# Surrogate-model predictions for known or invented materials (not first-principles results)

According to ML-r²SCAN+rVV10, La2Mn3 (space group P2/m) has an ωp of 1.81 eV.
According to ML-DFT-r2SCAN, La6Zn2SnP12Pt9 (space group P63mc) has an ωp of 2.29 eV.
At the ML-DFT-r2SCAN level, CaLa3Al2GaPd5 (space group P4mm) shows an ωp of 3.64 eV.
At the ML-DFT-r2SCAN level, Sr3AuPd8 (space group R3m) shows an ωp of 3.11 eV.
According to ML-DFT-r2SCAN, BaCa2Zn (space group I4/mmm) has an ωp of 2.80 eV.
According to ML-DFT-r2SCAN, ONi2Ge2 (space group I4/mmm) has an ωp of 4.79 eV.
At the ML-DFT-r2SCAN level, CuNi2In4 (space group R-3m) shows an ωp of 6.34 eV.
According to ML-DFT-r2SCAN, MnV6Ir (space group Pm-3) has an ωp of 3.17 eV.
According to ML-r²SCAN+rVV10, NiS (nickel monosulfide) (space group R3m) has an ωp of 2.67 eV.
According to ML-DFT-r2SCAN, Mg2Ga7Ir3 (space group Imm2) has an ωp of 3.24 eV.
According to ML-DFT-r2SCAN, Sr2Pd6Sb (space group C2/m) has an ωp of 3.54 eV.
At the ML-DFT-r2SCAN level, Ru5Ge3 (space group Pbam) shows an ωp of 2.86 eV.
At the ML-DFT-r2SCAN level, LiZrAs (space group P63/mmc) shows an ωp of 2.20 eV.
According to ML-DFT-r2SCAN, Y6GeAs5 (space group C2/m) has an ωp of 2.81 eV.
At the ML-DFT-r2SCAN level, ScGaGe (space group Cmmm) shows an ωp of 5.34 eV.
According to ML-DFT-r2SCAN, Ti3Cu4Sn4 (space group Fmmm) has an ωp of 2.47 eV.
According to ML-DFT-r2SCAN, Y5Rh2Sb (space group I4/mcm) has an ωp of 2.13 eV.
At the ML-DFT-r2SCAN level, VRhGa (space group F-43m) shows an ωp of 2.89 eV.
According to ML-r²SCAN+rVV10, SrAg8Te6 (space group R-3) has an ωp of 2.10 eV.
According to ML-DFT-r2SCAN, Hf3Co2Pd (space group P4/mmm) has an ωp of 3.97 eV.
According to ML-DFT-r2SCAN, TiTaC4 (space group Immm) has an ωp of 6.21 eV.
At the ML-r²SCAN+rVV10 level, Cs3PtP2 (space group C2/c) shows an ωp of 1.41 eV.
At the ML-DFT-r2SCAN level, GeNiCoFe (space group Pmmm) shows an ωp of 4.62 eV.
At the ML-DFT-r2SCAN level, Mn3Be4Co3Pd8 (space group C2/m) shows an ωp of 3.58 eV.